IIRC the ML-estimated band gap of Ce0.7Ga0.3N (P63mc) is around 1.4 eV.
Cs3AgTe2 possesses an ML-estimated enthalpy of formation ΔH_f of -0.97 eV/atom.
We take the ML-estimated incompressibility of SrAu2.9Ge1.1 (I4/mmm) to be 72 GPa.
Sn0.3TePb0.7's room-temperature ML-estimated high-frequency relative permittivity is 39.0.